ML estimates for materials that may not exist (not first-principles results).

With ML-r2SCAN+rVV10, we obtain for bilayer MnSb2Te4 (remark: this method failed a lab check) a work of adhesion (W$_{ad}$) of 0.31 J/m2.